tetragonal palladium thallium hydride (Pd₂TlH) (space group I4̄m2) by ML-r2SCAN+rVV10 → plasma frequency 5.46 eV